| Crystal | Space group | Method | Net moment [μB/atom] |
|---|---|---|---|
| RhInCl₆ | No. 5 | ML-DFT-HSE06 | 0.00 |
| Sn₂CaSr₂ | No. 127 | ML-DFT-PBEsol | 0.00 |